Surrogate-model predictions

anti-ThCr2Si2-type Gd2BiO2(101)/cubic AlP(110) interface by ML-estimated r2SCAN+rVV10 (remark: this method failed a lab check: work of separation) → work of separation 1.12 J/m²
Rh(111) on MgTiO3(0001) (ilmenite structure) by ML-estimated r2SCAN+rVV10 (remark: this method failed a lab check: a work of adhesion's change between two substrates) → work of separation 1.09 J/m²
α-Pt2Si(101)/cubic Mo3Si(111) interface by ML-estimated r2SCAN+rVV10 → work of separation 4.43 J/m²
Pm-3m BaMoO3(111) on Fm-3m Co(111) by ML-estimated r2SCAN+rVV10 → work of separation 3.07 J/m²
orthorhombic Te2SO7(010)/cubic BaS(100) interface by ML-estimated r2SCAN+rVV10 → work of separation 0.18 J/m²
interface between TiN(001) and ZrC(110) by ML-estimated r2SCAN+rVV10 (remark: this method has passed no lab check, and failed one on pairs that react) → work of separation 2.58 J/m²
trigonal Sm2O2S(0001)/rock-salt LuN(100) interface by ML-estimated r2SCAN+rVV10 → work of separation 1.27 J/m²
tetragonal Sn(100)/orthorhombic In4Se3(010) interface by ML-estimated r2SCAN+rVV10 (remark: this method failed a lab check: work of separation) → work of separation 0.32 J/m²
P6/mmm HfB2(10-11) on Pm-3m FeRh(100) by ML-estimated r2SCAN+rVV10 → work of separation 5.18 J/m²
monoclinic NbAs2(20-1)/tetragonal AgYTe2(001) interface by ML-estimated r2SCAN+rVV10 (remark: this method failed a lab check: work of separation) → work of separation 0.89 J/m²
orthorhombic Cu2GeTe3(101)/hexagonal Hf(10-11) interface by ML-estimated r2SCAN+rVV10 → work of separation 2.72 J/m²
P63/mmc Tm(10-10) on P63/mmc WS2(0001) by ML-estimated r2SCAN+rVV10 (remark: this method failed a lab check: work of separation) → work of separation 1.7 J/m²